ML estimates (not calculations)

| Compound | Symmetry | System | Functional | Result |
|---|---|---|---|---|
| Zr5Zn2 | C2/c | (11-1) surface | ML-RPBE | ΔE_C (RPBE) 0.4 eV |
| Mn2Pt4Cu3 | Cm | (010) surface | ML-r²SCAN | H2O adsorption energy (r2SCAN) -0.6 eV |
| (10-10) Ca4PtO6 surface | No. 167 | - | an ML model of the study of adsorption in HSE06 (starting from r2SCAN's structures) | ΔE_ads(NH3) at the HSE06 level -1.3 eV |
| (11-1) V2IrPt8 surface | No. 12 | - | ML-r²SCAN | S adsorption energy (r2SCAN) -2.4 eV |
| (112) LaAlSb2 surface | No. 115 | - | an ML model of the study of adsorption in HSE06+D4 (starting from r2SCAN+rVV10's structures) | HSE06+D4 adsorption energy of sulfur -1.6 eV |
| (010) Tm2CuSi2O8 surface | No. 8 | - | ML-BEEF-vdW, on RPBE's structures | adsorption energy ΔE_ads of OOH calculated with the BEEF-vdW functional 3.5 eV |
| (100) NiPtNbO6 surface | No. 102 | - | ML-r²SCAN | H adsorption energy (r2SCAN) -2.0 eV |
| (112) ScMoB4 surface | No. 71 | - | an ML model of the study of adsorption in HSE06+D4 (starting from r2SCAN's structures) | HSE06+D4 adsorption energy of hydrogen -1.1 eV |
| (22-1) Hf3O surface | No. 15 | - | ML-RPBE | ΔE_H (RPBE) -1.1 eV |
| (110) TlNiS surface | No. 14 | - | ML-RPBE | ΔE_Cl (RPBE) -0.4 eV |
| (0001) Zr2Ag6C surface | No. 166 | - | ML-r²SCAN | O adsorption energy (r2SCAN) 1.7 eV |
| Hf2Y2Sb3 | C2/m | (31-1) surface | ML-r²SCAN | H adsorption energy (r2SCAN) -1.0 eV |
| (10-11) K2Pt8Zn surface | No. 166 | - | ML-r²SCAN | H adsorption energy (r2SCAN) -0.9 eV |
| (10-14) LiTiO2 surface | No. 166 | - | ML-RPBE | ΔE_O (RPBE) -1.0 eV |
| (101) tetragonal Sr2MgMoO6 surface | - | - | ML-BEEF-vdW, on RPBE's structures | BEEF-vdW sulfur adsorption energy E_ads -0.2 eV |
| (20-1) Sc31Sb29O surface | No. 8 | - | ML-RPBE | RPBE-calculated adsorption energy E_ads for OH -1.2 eV |
| (01-15) K4UPu3S8 surface | No. 166 | - | ML-r²SCAN | NH3 adsorption energy (r2SCAN) -0.8 eV |
| (10-11) Ga7Se10 surface | No. 155 | - | ML-RPBE | ΔE_H (RPBE) 0.2 eV |
| (111) L12 PdPt3 surface | - | - | ML-r²SCAN | NH3 adsorption energy (r2SCAN) -1.2 eV |
| (101) Co8Ni2Ir7 surface | No. 25 | - | ML-RPBE | RPBE-calculated adsorption energy E_ads for OH -0.1 eV |
| (001) NaScIrO4 surface | No. 38 | - | ML-RPBE | RPBE-calculated adsorption energy E_ads for OOH 3.9 eV |
| (0001) Rb2LaCr3Re2N5 surface | No. 160 | - | ML-r²SCAN | OH adsorption energy (r2SCAN) -1.3 eV |
| (10-10) TiCrCo2 surface | No. 194 | - | ML-r²SCAN | H2O adsorption energy (r2SCAN) -1.0 eV |
| (111) PrPt3B surface | No. 99 | - | ML-RPBE | ΔE_H (RPBE) -0.4 eV |
| (10-12) CaGa2 surface | No. 194 | - | ML-RPBE | ΔE_Cl (RPBE) -2.2 eV |
| MgPtAuZn | R-3m | (11-23) surface | ML-RPBE | ΔE_C (RPBE) 3.7 eV |
| (110) V8Pd surface | No. 139 | - | ML-r²SCAN | S adsorption energy (r2SCAN) -3.6 eV |
| (103) La3Zn6B3Ir11 surface | No. 62 | - | ML-BEEF-vdW, on RPBE's structures | BEEF-vdW oxygen adsorption energy E_ads -1.1 eV |
| (11-21) SrSb2Ag3 surface | No. 191 | - | ML-RPBE | RPBE-calculated adsorption energy E_ads for OH -0.2 eV |
| (100) Cu2AuSn surface | No. 40 | - | ML-RPBE | ΔE_O (RPBE) 1.3 eV |
| (110) Pt6InSn surface | No. 123 | - | ML-RPBE | ΔE_N (RPBE) 0.8 eV |
| (30-32) Zr3Cu3Ge3H2 surface | No. 189 | - | ML-RPBE | ΔE_O (RPBE) -1.5 eV |